Task: estimate the ML-r²SCAN+rVV10 result for amorphous arsenic-selenium-sulfur (30 at.% As, 19 at.% Se and 51 at.% S) (remark: a learned potential made the glass).
Answer: formation energy -0.01 eV/atom

Task: estimate the ML model of a learned potential result for a-SiS9.
Answer: density 1.88 g/cm³

Task: estimate the ML-r²SCAN+rVV10 result for bilayer CuC2S2O6F6 (remark: this method failed a lab check).
Answer: work of separation 0.162 J/m²

Task: estimate the ML-HSE06+SOC result for the junction between Hg0.375Cd0.125Mg0.5S and GaSb0.25P0.75, coherently strained to (001)-oriented InP (remark: this method failed a lab check).
Answer: electron barrier from the first layer into the second 0.42 eV

Task: estimate the ML-r2SCAN result for the (10-10) Sr4Rh2TiO9 surface in P321 (from the bulk band edges).
Answer: ionization energy 3.49 eV

Q: What does ML-r2SCAN give for Mg8CoAl15O32 in R-3m?
A: The hole mass is 13.7 m_e.

Task: estimate the ML-r2SCAN result for the (110) Aurivillius-phase CaBi2Ta2O9 surface in Cmc21.
Answer: ionization energy 6.48 eV

Task: estimate the ML-r2SCAN result for zirconia with a Tl3Rh metal gate (remark: a learned potential made the glass).
Answer: unrelaxed work of separation 0.30 J/m²